Calculated results with some random noise added

According to approximate HSE06, Ba on Hf's site next to interstitial F in monoclinic HfO2 (remark: Ba_Hf–F_i can rearrange into a lower defect; the host may rearrange around Ba_Hf(0); F_i can rearrange into a lower defect) has a pair binding energy (Ba_Hf(0) + F_i(-1) → Ba_Hf–F_i(-1)) of 1.97 eV.